Estimated by a model fitted to DFT

{"formula": "palmierite-type Sr₃V₂O₈(01-12)/rhombohedral LaAlO₃(11-20)", "xc": "surrogate r2SCAN+rVV10", "work of separation [J/m²]": 1.19}
{"formula": "tetragonal MoO₂(100)/trigonal GeO₂(10-10)", "xc": "surrogate r2SCAN+rVV10", "remark": "this method failed a lab check: work of separation", "work of separation [J/m²]": 2.84}
{"formula": "fcc Pd(111)/cubic Ni₃Ge(110)", "xc": "surrogate r2SCAN+rVV10", "work of separation [J/m²]": 4.16}
{"formula": "cubic BaMoO₃(111)/B2 TiRe(111)", "xc": "surrogate r2SCAN+rVV10", "work of separation [J/m²]": 3.39}
{"formula": "Ce(001) on LiTaO₃(10−10)", "xc": "surrogate r2SCAN+rVV10", "remark": "this method failed a lab check: a work of adhesion's change between two substrates", "work of separation [J/m²]": 1.79}
{"formula": "scheelite-type SrZnF₄(101)/orthorhombic SrGd₂O₄(001)", "xc": "surrogate r2SCAN+rVV10", "work of separation [J/m²]": 1.42}
{"formula": "P63/mmc AlTi4N3(0001) on Pmn21 Cu2CdSiS4(110)", "xc": "surrogate r2SCAN+rVV10", "remark": "this method failed a lab check: work of separation", "work of separation [J/m²]": 2.78}
{"formula": "hexagonal Mo₂GaC(0001)/cubic InSb(111)A", "xc": "surrogate r2SCAN+rVV10", "remark": "this method failed a lab check: work of separation", "work of separation [J/m²]": 3.1}
{"formula": "F-43m BP(110) on P-3m1 HfSe2(0001)", "xc": "surrogate r2SCAN+rVV10", "work of separation [J/m²]": 0.27}
{"formula": "cubic Co₂MnGa(110)/hexagonal YB₂(10-11)", "xc": "surrogate r2SCAN+rVV10", "work of separation [J/m²]": 3.23}
{"formula": "tetragonal Mo₅Ge₃(110)/hexagonal Re(0001)", "xc": "surrogate r2SCAN+rVV10", "work of separation [J/m²]": 4.93}
{"formula": "RuAl(110) on VSi-terminated V₃Si(001)", "xc": "surrogate r2SCAN+rVV10", "remark": "this method has passed no lab check, and failed one on pairs that react", "work of separation [J/m²]": 4.63}